Neural-network predictions for possibly hypothetical materials (not calculations)

Ge/Al0.1875Ga0.8125As0.9375Sb0.0625 on GaAs(110) was studied in ML-HSE06 with spin–orbit coupling (remark: this method failed a lab check), where its valence-band offset (Ge minus Al0.1875Ga0.8125As0.9375Sb0.0625) equals 0.59 eV.
the Zn0.875Mg0.125S0.9375Te0.0625/GaAs1−xSbx (x = 0.0625) heterojunction grown on ZnS(110) was studied in ML-HSE06 with spin–orbit coupling (remark: this method failed a lab check), where its valence-band offset (Zn0.875Mg0.125S0.9375Te0.0625 minus GaAs0.9375Sb0.0625) equals -1.70 eV.
Within ML-HSE06 with spin–orbit coupling, the CdS1−xSex (x = 0.9375)/cadmium selenide heterojunction grown on Hg0.3125Cd0.6875Se(110) (remark: this method failed a lab check) is found to have a valence-band offset (CdS0.0625Se0.9375 minus CdSe) of -0.02 eV.
the Si1−xGex (x = 0.5625)/Si1−xGex (x = 0.75) heterojunction grown on Si0.75Ge0.25(001) was studied in ML-HSE06 with spin–orbit coupling (remark: this method failed a lab check), where its valence-band offset (Si0.4375Ge0.5625 minus Si0.25Ge0.75) equals -0.20 eV.
the InxGa1−xAs (x = 0.9375)/gallium arsenide heterojunction grown on Al0.9375Ga0.0625Sb(001) was studied in ML-HSE06 with spin–orbit coupling (remark: this method failed a lab check), where its valence-band offset (In0.9375Ga0.0625As minus GaAs) equals -0.30 eV.
Within ML-HSE06 with spin–orbit coupling, the InxAl1−xAs (x = 0.625)/Al0.25Ga0.75As0.4375Sb0.5625 heterojunction grown on InAs0.875P0.125(001) (remark: this method failed a lab check) is found to have a valence-band offset (In0.625Al0.375As minus Al0.25Ga0.75As0.4375Sb0.5625) of -0.47 eV.
Zn0.875Cd0.125Se/Hg0.4375Zn0.5625S on GaAs(001) was studied in ML-HSE06 with spin–orbit coupling (remark: this method failed a lab check), where its valence-band offset (Zn0.875Cd0.125Se minus Hg0.4375Zn0.5625S) equals 0.32 eV.
Within ML-HSE06 with spin–orbit coupling, the InxGa1−xSb (x = 0.4375)/AlxGa1−xSb (x = 0.9375) heterojunction grown on GaSb(001) (remark: this method failed a lab check) is found to have a valence-band offset (In0.4375Ga0.5625Sb minus Al0.9375Ga0.0625Sb) of 0.56 eV.
Within ML-HSE06 with spin–orbit coupling, the Mg0.0625Cd0.0625Zn0.875O/AlxGa1−xN (x = 0.8125) heterojunction grown on GaN(10−10) (remark: this method failed a lab check) is found to have a valence-band offset (Mg0.0625Cd0.0625Zn0.875O minus Al0.8125Ga0.1875N) of 0.53 eV.
Within ML-HSE06 with spin–orbit coupling, Zn0.9375Mg0.0625Se/In0.9375Ga0.0625As on GaAs0.3125P0.6875(001) (remark: this method failed a lab check) is found to have a valence-band offset (Zn0.9375Mg0.0625Se minus In0.9375Ga0.0625As) of -1.25 eV.
Within ML-HSE06 with spin–orbit coupling, the indium phosphide/InxAl1−xAs (x = 0.875) heterojunction grown on In0.5Al0.5As(001) (remark: this method failed a lab check) is found to have a valence-band offset (InP minus In0.875Al0.125As) of -0.48 eV.
the Si1−xGex (x = 0.90625)/Si1−xGex (x = 0.625) heterojunction grown on GaAs0.8125Sb0.1875(110) was studied in ML-HSE06 with spin–orbit coupling (remark: this method failed a lab check), where its valence-band offset (Si0.09375Ge0.90625 minus Si0.375Ge0.625) equals 0.19 eV.
the In0.125Al0.4375Ga0.4375As/In0.1875Al0.3125Ga0.5P heterojunction grown on In0.5625Al0.4375P(001) was studied in ML-HSE06 with spin–orbit coupling (remark: this method failed a lab check), where its valence-band offset (In0.125Al0.4375Ga0.4375As minus In0.1875Al0.3125Ga0.5P) equals 0.28 eV.
the Al0.5625Ga0.4375As0.875P0.125/AlxGa1−xAs (x = 0.8125) heterojunction grown on GaAs(001) was studied in ML-HSE06 with spin–orbit coupling (remark: this method failed a lab check), where its valence-band offset (Al0.5625Ga0.4375As0.875P0.125 minus Al0.8125Ga0.1875As) equals 0.10 eV.
Within ML-HSE06 with spin–orbit coupling, the HgxCd1−xS (x = 0.4375)/InAs1−xSbx (x = 0.5) heterojunction grown on GaSb(001) (remark: this method failed a lab check) is found to have a valence-band offset (Hg0.4375Cd0.5625S minus InAs0.5Sb0.5) of -1.24 eV.
the InxGa1−xP (x = 0.5)/GaAs1−xPx (x = 0.8125) heterojunction grown on AlAs0.125P0.875(110) was studied in ML-HSE06 with spin–orbit coupling (remark: this method failed a lab check), where its valence-band offset (In0.5Ga0.5P minus GaAs0.1875P0.8125) equals 0.11 eV.
Within ML-HSE06 with spin–orbit coupling, GaAs0.4375Sb0.5625/In0.8125Al0.1875As0.9375Sb0.0625 on In0.555Ga0.445As(110) (remark: this method failed a lab check) is found to have a valence-band offset (GaAs0.4375Sb0.5625 minus In0.8125Al0.1875As0.9375Sb0.0625) of 0.30 eV.
the AlAs1−xPx (x = 0.6875)/AlxGa1−xP (x = 0.875) heterojunction grown on GaP(001) was studied in ML-HSE06 with spin–orbit coupling (remark: this method failed a lab check), where its valence-band offset (AlAs0.3125P0.6875 minus Al0.875Ga0.125P) equals 0.21 eV.
the CdS1−xTex (x = 0.4375)/CdS1−xSex (x = 0.1875) heterojunction grown on In0.125Al0.875Sb(001) was studied in ML-HSE06 with spin–orbit coupling (remark: this method failed a lab check), where its valence-band offset (CdS0.5625Te0.4375 minus CdS0.8125Se0.1875) equals 0.48 eV.
Within ML-HSE06 with spin–orbit coupling, the InxGa1−xP (x = 0.5625)/CdS1−xSex (x = 0.75) heterojunction grown on GaAs(110) (remark: this method failed a lab check) is found to have a valence-band offset (In0.5625Ga0.4375P minus CdS0.25Se0.75) of 0.20 eV.
In0.875Al0.125P/In0.375Al0.25Ga0.375As0.25Sb0.75 on GaSb(001) was studied in ML-HSE06 with spin–orbit coupling (remark: this method failed a lab check), where its valence-band offset (In0.875Al0.125P minus In0.375Al0.25Ga0.375As0.25Sb0.75) equals -0.68 eV.
Within ML-HSE06 with spin–orbit coupling, the InxGa1−xAs (x = 0.25)/In0.1875Ga0.8125As0.25P0.75 heterojunction grown on GaAs(001) (remark: this method failed a lab check) is found to have a valence-band offset (In0.25Ga0.75As minus In0.1875Ga0.8125As0.25P0.75) of 0.38 eV.
Within ML-HSE06 with spin–orbit coupling, the InxGa1−xSb (x = 0.25)/InxAl1−xAs (x = 0.4375) heterojunction grown on InP(001) (remark: this method failed a lab check) is found to have a valence-band offset (In0.25Ga0.75Sb minus In0.4375Al0.5625As) of 1.26 eV.
the InAs1−xPx (x = 0.625)/indium arsenide heterojunction grown on In0.75Ga0.25As(001) was studied in ML-HSE06 with spin–orbit coupling (remark: this method failed a lab check), where its valence-band offset (InAs0.375P0.625 minus InAs) equals -0.30 eV.